Surrogate-model predictions for possibly hypothetical materials

At the ML-DFT-r2SCAN level, paired Rh-on-Al and Al-on-Rh antisites in La-Rh-Al compound La₃Rh₇Al₂ [R3̄m, rhombohedral] (charge: 0) shows a ΔE for site exchange of a nearby atom pair of 1.40 eV. According to ML-r²SCAN+rVV10, paired F-on-Sb and Sb-on-F antisites in Tl₂BeSb₂H₄F₁₈ [P1̄, triclinic] (charge: 0) has a ΔE for site exchange of a nearby atom pair of 7.33 eV. According to ML-DFT-r2SCAN, paired Be-on-Sc and Sc-on-Be antisites in beryllium scandium aluminum oxide BeScAlO₄ [Pnma, orthorhombic] (charge: 0) has a ΔE for site exchange of a nearby atom pair of 2.48 eV. According to ML-DFT-r2SCAN, paired Co-on-Sb and Sb-on-Co antisites in thulium hafnium cobalt antimonide Tm₅Hf₆CoSb₅ [P6̄2m, hexagonal] (charge: 0) has a ΔE for site exchange of a nearby atom pair of 1.81 eV. At the ML-r²SCAN+rVV10 level, paired Sb-on-Ca and Ca-on-Sb antisites in Sb₂CaTe₄ [R3̄m, rhombohedral] (charge: 0) shows a ΔE for site exchange of a nearby atom pair of 0.25 eV. According to ML-DFT-r2SCAN, paired Zn-on-Nb and Nb-on-Zn antisites in Pt-Nb-Zn compound Pt₂NbZn [Fm3̄m, cubic] (charge: 0) has a ΔE for site exchange of a nearby atom pair of 0.43 eV. At the ML-DFT-r2SCAN level, Ni and Mn on each other's sites in MnNiGe [Pnma] (charge: 0) shows a ΔE for site exchange of a nearby atom pair of 1.04 eV. According to ML-r²SCAN+rVV10, paired Cu-on-Sr and Sr-on-Cu antisites in strontium copper sulfide SrCu₂S₂ [P3̄m1, trigonal] (charge: 0) has a ΔE for site exchange of a nearby atom pair of 2.68 eV. At the ML-DFT-r2SCAN level, paired Cu-on-Ge and Ge-on-Cu antisites in Cu₄GeP₈ [I4₁/a, tetragonal] (charge: 0) shows a ΔE for site exchange of a nearby atom pair of 2.37 eV. According to ML-DFT-r2SCAN, Au and Pd on each other's sites in Sc3Pd7Au2 [Cmmm] (charge: 0) has a ΔE for site exchange of a nearby atom pair of 0.04 eV. At the ML-r²SCAN+rVV10 level, paired Hg-on-Mg and Mg-on-Hg antisites in magnesium mercury telluride MgHg₃Te₄ [I4̄2m, tetragonal] (charge: 0) shows a ΔE for site exchange of a nearby atom pair of 0.00 eV. According to ML-r²SCAN+rVV10, paired La-on-Br and Br-on-La antisites in Zn₃La₅P₃O₅Br₂ [R3̄m, rhombohedral] (charge: 0) has a ΔE for site exchange of a nearby atom pair of 6.44 eV. At the ML-DFT-r2SCAN level, paired Co-on-Fe and Fe-on-Co antisites in lutetium iron cobalt silicide Lu₂Fe₃CoSi₄ [P4/nmm, tetragonal] (charge: 0) shows a ΔE for site exchange of a nearby atom pair of 0.02 eV. At the ML-DFT-r2SCAN level, Zn and Ti on each other's sites in Ti3Zn3N [Fd-3m] (charge: 0) shows a ΔE for site exchange of a nearby atom pair of 2.96 eV. According to ML-DFT-r2SCAN, Si and Mg on each other's sites in Mg2Si [Fm-3m] (charge: 0) has a ΔE for site exchange of a nearby atom pair of 3.63 eV. According to ML-DFT-r2SCAN, paired Pt-on-Tm and Tm-on-Pt antisites in thulium platinum phosphide Tm₂Pt₁₂P₇ [P6̄, hexagonal] (charge: 0) has a ΔE for site exchange of a nearby atom pair of 2.37 eV. At the ML-DFT-r2SCAN level, paired Ge-on-Si and Si-on-Ge antisites in Hf₂GeSi [P2₁/m, monoclinic] (charge: 0) shows a ΔE for site exchange of a nearby atom pair of 0.11 eV. According to ML-DFT-r2SCAN, paired Rh-on-Sc and Sc-on-Rh antisites in Sc-Rh compound ScRh [Pm3̄m, cubic] (charge: 0) has a ΔE for site exchange of a nearby atom pair of 4.14 eV. According to ML-DFT-r2SCAN, paired Pm-on-Sm and Sm-on-Pm antisites in Li-Pm-Sm-Rh compound LiPmSmRh [P4mm, tetragonal] (charge: 0) has a ΔE for site exchange of a nearby atom pair of -0.07 eV. According to ML-DFT-r2SCAN, Mg and Sb on each other's sites in MgNiSb [F-43m] (charge: 0) has a ΔE for site exchange of a nearby atom pair of 2.09 eV. At the ML-DFT-r2SCAN level, paired Ca-on-Y and Y-on-Ca antisites in Ca-Y-Ni-Al compound CaYNi₄Al₂ [P6̄m2, hexagonal] (charge: 0) shows a ΔE for site exchange of a nearby atom pair of 0.19 eV. At the ML-DFT-r2SCAN level, paired Te-on-Ti and Ti-on-Te antisites in Ti₄Te₅S [C2/m, monoclinic] (charge: 0) shows a ΔE for site exchange of a nearby atom pair of 4.28 eV. At the ML-DFT-r2SCAN level, paired N-on-V and V-on-N antisites in N₉VO₂₅ [I4̄, tetragonal] (charge: 0) shows a ΔE for site exchange of a nearby atom pair of 2.40 eV. At the ML-DFT-r2SCAN level, Ta and Cd on each other's sites in TaCd7 [P4/mmm] (charge: 0) shows a ΔE for site exchange of a nearby atom pair of 1.58 eV.